MnTe (space group Fm-3m), temperature: 300 | ML-r2SCAN+rVV10 | mean lattice thermal conductivity with one isotope of each element at 300 K by the Boltzmann equation in r2SCAN 3.17 W/(m K)
InAl3S4 (space group Pm-3), temperature: 300 | ML-r2SCAN+rVV10 | mean lattice thermal conductivity with one isotope of each element at 300 K by the Boltzmann equation in r2SCAN 3.8 W/(m K)
Zr(PO4)F (space group C2/c), 300 K | ML-r²SCAN | isotopically pure lattice thermal conductivity 4.3 W/(m K)
AlVO4 (space group P63mc), at 300 K | ML-r²SCAN | isotopically pure lattice thermal conductivity 4.2 W/(m K)